Task: estimate the ML-r2SCAN meta-GGA result for CaTeO$_4$ in P2/c, monoclinic.
Answer: m$_h$* 3.7 m₀

Task: estimate the ML-r²SCAN+rVV10 result for Sc$_4$GeTe$_4$ in P2$_1$/m, monoclinic.
Answer: bare plasma frequency ω$_{pl}$ 1.21 eV

Q: What does ML-r²SCAN+rVV10 with HSE06 band edges give for Ge on the As site (Ge$_{As}$) in BeCdSn$_2$As$_4$ in I$\bar{4}$, tetragonal (in the growth limit that most favours this defect) (remark: further charges may be stable)?
A: The defect formation energy E^f for a mid-gap Fermi level is 0.84 eV.

Task: estimate the ML-r²SCAN+rVV10 result for the (011) surface of CuPbInS3 in C2221.
Answer: E$_{vac}$ − E$_{VBM}$ 5.20 eV

Task: estimate the ML-r2SCAN meta-GGA result for a (101) slab of ZrSeSi in Pnma, orthorhombic.
Answer: r²SCAN adsorption energy of CH$_3$ 0.03 eV

Task: estimate the ML-r²SCAN+rVV10 result for KMg$_4$Te$_4$I in P2$_1$, monoclinic.
Answer: E$_f$ -1.10 eV/atom

Q: What does ML-DFT (PBEsol) give for Zr$_4$Ti$_2$GaPt in Fm$\bar{3}$m, cubic?
A: The predicted band gap E$_g$ is 0.00 eV.

Q: What does ML-r²SCAN+rVV10 with HSE06 band edges give for interstitial Au in MgCd2Se2S in Cmc21 (in the growth that favours it most) (remark: further charges may be stable)?
A: The defect formation energy E^f for a mid-gap Fermi level is 1.29 eV.

Task: estimate the ML-r2SCAN meta-GGA result for a dilute Co solute in Cu in Fm-3m.
Answer: heat of solution ΔH$_{sol}$ from the pure element 0.53 eV

Q: What does ML-r2SCAN meta-GGA give for MgZr9Zn14Ga12 in R3m?
A: The bare plasma frequency ω$_{pl}$ is 2.66 eV.

Q: What does ML-r²SCAN+rVV10 with HSE06 band edges give for cubic RuSi(110) deposited on cubic CaF$_2$(111)?
A: The valence band lineup (RuSi measured from CaF$_2$) is 5.44 eV.

Task: estimate the ML model of a dielectric-dependent hybrid + spin-orbit coupling result for the BaTiO$_3$/Ca$_{0.5}$Sr$_{0.5}$ZrO$_3$ heterojunction, strained to Sr$_{0.5}$Ca$_{0.5}$ZrO$_3$ (001) (remark: this method failed a lab check).
Answer: valence band lineup (BaTiO$_3$ measured from Sr$_{0.5}$Ca$_{0.5}$ZrO$_3$) 0.92 eV